Calculated results with some random noise added

Formula & Symmetry & System & Functional & Remark & Result \\
\hline
bixbyite In2O3 & Ia-3 & Hf on In's site next to interstitial F & approximate DFT-HSE06 & Hf_In–F_i can rearrange into a lower defect; F_i can rearrange into a lower defect & binding energy (positive if they attract) (between neutral defects) 2.31 eV \\
baddeleyite-type HfO2 & - & substitutional yttrium impurity at the hafnium site adjacent to a substitutional carbon impurity at the oxygen site & approximate DFT-HSE06 & - & binding energy (positive if they attract) (C_O(-2) + Y_Hf(-1) → C_O–Y_Hf(-3)) -0.61 eV \\
alpha-Al2O3 & R-3c & vacant oxygen site adjacent to a substitutional nitrogen impurity at the oxygen site & approximate DFT-HSE06 & - & binding energy (positive if they attract) (N_O(-1) + v_O(0) → N_O–v_O(-1)) 0.16 eV \\
α-quartz SiO2 & P3_221 & substitutional sulfur impurity at the oxygen site adjacent to a substitutional arsenic impurity at the silicon site & approximate DFT-HSE06 & - & binding energy (positive if they attract) (As_Si(+1) + S_O(0) → As_Si–S_O(+1)) 1.11 eV \\